Estimates, from a fitted model

For each compound: ML-estimated Debye temperature [K]; ML-estimated enthalpy of formation from the elements [eV/atom]; ML-estimated bulk modulus [GPa]; ML-estimated mean atomic volume [Å³]; ML-estimated linear thermal expansion coefficient [10⁻⁶ K⁻¹]
LaSr₀.₆₂Ba₀.₃₈NiO₄ 376 -2.69 126 13.5 13.1
NbP₂Rh₂ 377 -0.83 207 13.9 10.1
Cu₁₂Bi₄S₁₃ 193 -0.32 43.5 19.3 13.6
Ta2CoSe4 229 -0.81 80 19.2 12.7
HoGe₂Pd 281 -0.82 108 18.7 13.2
HoOs₁.₆Ag₀.₄Si₂ 325 -0.66 168 16.5 8.9
GdFe₁₃ (Fm3̄c, cubic) 418 -0.01 140 13.1 10.5
NiPRh (P6̄2m, hexagonal) 385 -0.67 203 11.9 12.3
Y₀.₀₅Tb₁.₉₅Al₆In₄Au 276 -0.41 76 21 14.9
Re0.5Mo0.5 378 0.01 302 15.0 6.6
Hf2SnNi 265 -0.59 137 18.7 10.0
Ge₃NiRh 306 -0.37 141 15.2 12.6
LuAl₂Te₅ 183 -0.87 30.6 31 13.3
ReNiGe 331 -0.14 225 13.1 9.8
PtBr 128 -0.21 29.7 23 24.3
Fe₀.₂₂Ni₀.₇₈ 453 -0.09 184 11.1 11.8
BaAsPt (I4₁md, tetragonal) 202 -1.08 87 26 12.8
HfNbP 385 -1.11 179 16.7 7.8
TaReB 433 -0.57 340 12.4 5.8
Eu₅Bi₆S₁₄ 207 -1.23 49.1 26 13.5
SiMo₅P₂ 462 -0.49 253 14.1 7.7
GeAlNiRu (F4̄3m, cubic) 365 -0.52 191 12.8 12.2
K₂SbO₄ 304 -1.80 45.6 17.0 22.7
FeP₀.₉₅As₀.₀₅H₄NO₄F 421 -1.47 45.2 9.4 16.3
Ge₁₄Rh₃ 338 -0.22 108 17.5 13.7
Hf0.9Zr0.1Zn2 294 -0.33 115 16.5 12.6
TiC0.747N0.153 900 -1.13 244 10.5 8.5
Yb₆Hf₄Al₄₃ 390 -0.29 87 18.2 15.3
LiNiGa₂ 342 -0.46 101 12.6 18.9
Mo₅As₂.₁₇In₀.₈₃ (I4/mcm, tetragonal) 357 -0.15 196 16.1 8.9
Yb5Sn15Au7 172 -0.46 73 24 16.1
PrInSb₂ 217 -0.75 61 28 14.5